Estimated by a model fitted to DFT

| Formula | Symmetry | System | Theory | Remark | Result |
|---|---|---|---|---|---|
| 3C-CSi | F-43m | interstitial Mn (Mn_i) diffusion, net charge 0 | surrogate DFT (r2SCAN) | - | migration barrier 2.44 eV |
| C-type O3Sc2 | - | complex of Sc-site Mg and Sc-site Be (MgSc–BeSc) | ML-predicted hybrid DFT (HSE06) | shallow levels aren't counted | trap depth E_c − E_t (0/2-) 4.27 eV |
| hexagonal La2O3 | P-3m1 | complex of interstitial Na and La-site Ta (Na_i–Ta_La) | surrogate hybrid DFT (HSE06) | shallow levels aren't counted | trap level E_t − E_v (+/-) 4.82 eV |
| w-AlN | - | complex of Al-site P and Al-site Hf (PAl–HfAl) | ML-predicted hybrid DFT (HSE06) | - | binding energy of the complex (Fermi energy at the valence band edge, positive = bound) -0.93 eV |
| β-N4Si3 | P63/m | complex of interstitial K and Si-site La (K_i–La_Si) | surrogate hybrid DFT (HSE06) | - | binding energy of the complex (La_Si (q = -1) + K_i (q = -1) → (La_Si–K_i) (q = -2), positive = bound) 0.1 eV |
| 2H-S2W | P63/mmc | complex of S-site Se and W-site Hf (SeS–HfW) | ML-hybrid DFT (HSE06) | - | binding energy of the complex (Hf_W (q = -2) + Se_S (q = 0) → (Hf_W–Se_S) (q = -2), positive = bound) -0.03 eV |
| diamond cubic Si | Fd-3m | Au on Si's site next to F on Si's site | ML-predicted hybrid DFT (HSE06) | shallow levels aren't counted | trap level E_t − E_v (+/0) 0.55 eV |
| GaInO4Zn | P2/m | complex of interstitial Na and O-site Se (Na_i–Se_O), atomically ordered alloy | surrogate hybrid DFT (HSE06) | - | binding energy of the complex (neutral defects, positive = bound) 0.19 eV |
| rutile GeO2 | - | complex of Ge-site Fe and Ge-site Al (FeGe–AlGe) | ML-hybrid DFT (HSE06) | - | binding energy of the complex (neutral defects, positive = bound) 1.07 eV |
| sphalerite-type CdTe | - | complex of Cd-site Ag and Cd-site Ag (AgCd–AgCd) | ML-predicted hybrid DFT (HSE06) | shallow levels aren't counted | trap level E_t − E_v (0/-) 0.23 eV |
| wurtzite ZnO | P63mc | Cu on Zn's site next to Cu on Zn's site | surrogate hybrid DFT (HSE06) | shallow levels aren't counted | trap level E_t − E_v (+/0) 0.23 eV |
| monoclinic HfO2 | P21/c | interstitial Cu next to interstitial N | ML-hybrid DFT (HSE06) | - | binding energy of the complex (Fermi energy at the conduction band edge, positive = bound) 0.13 eV |